Surrogate-model predictions

crystal & system & theory & remark & triple donor level (+3/+2) below Ec [eV] \\
\hline
low quartz (silicon(IV) oxide) & Cu interstitial defect next to a vanadium interstitial defect & ML-predicted HSE06 & shallow levels aren't counted & 5.33 \\